Output of a DFT surrogate for possibly hypothetical materials (not simulated directly).

Within ML-r²SCAN, Pd5Ni47Cr12Zn3La4 [C2, #5] is found to have an orientation-averaged linear expansion coefficient α(300 K) of 11.4 ppm/°C.
ordered AlAs0.5P0.5 [C2, #5] was studied in ML-r2SCAN+rVV10, where its G-modulus equals 46.3 GPa.
Within ML-r²SCAN, BiP3O9 (bismuth metaphosphate) [P21/c, #14] is found to have a κ_L (avg., isotopically pure, 300 K, r2SCAN-BTE) of 1.31 W/(m·K).
Within ML-r²SCAN, Ti2Ni2Al [P4/mbm] is found to have a bulk modulus B of 161 GPa.